Machine-learning estimates for known or invented materials (not calculations):

With ML-r²SCAN+rVV10, we obtain for amorphous Se-Ta-Te (33 at.% Ta and 30 at.% Te, balance Se) (remark: a learned potential made the glass) a density (d) of 7.6 g/cm^3.
With ML-r²SCAN+rVV10 with HSE06 band edges, we obtain for a Co₄Si₅(001) [P2₁/m] contact on SiO₂(110) [I4̄2d] (remark: this method failed a lab check) an E_c − E_F at the interface of 3.3 eV.